# Approximate values from a learned model for possibly hypothetical materials

amorphous YSiMgOx (Y:Si:Mg = 57:28:15); an ML model of a learned potential; density (d): 4.27 g/cm^3
amorphous ScGeAlYOx (Sc:Ge:Al:Y = 47:27:15:11); an ML model of a learned potential; density (d): 3.92 g/cm^3
amorphous Si–As–Se (15 at.% Si, 27 at.% As and 58 at.% Se); an ML model of a learned potential; density (d): 3.67 g/cm^3
amorphous Ge–Si–Te–Se (24 at.% Ge, 16 at.% Si, 7 at.% Te and 53 at.% Se); an ML model of a learned potential; density (d): 3.96 g/cm^3